Neural-network predictions for real and hypothetical materials.

When trigonal Ra2CaO3 (P-3m1) is calculated with ML-r2SCAN, the bulk modulus B is 77 GPa. We ran an ML model of a dielectric-dependent hybrid + spin-orbit coupling on Ba0.5Sr0.5ZrO3/K0.5Na0.5TaO3 on Sr0.5Pb0.5HfO3(001) (remark: this method failed a lab check) and found that its valence band offset ΔEv (positive if lower in K0.5Na0.5TaO3) is -0.5 eV. We ran ML-r2SCAN+rVV10 on the (111) surface plane of monoclinic Cs2LaSmSe4 (P2/m) (remark: 4f levels left out) and found that its ionisation energy is 4.5 eV. We ran ML-r2SCAN and r2SCAN+rVV10 on orthorhombic BaZnS2 (Pnma) and found that its electronic contribution to the dielectric constant is 5.2.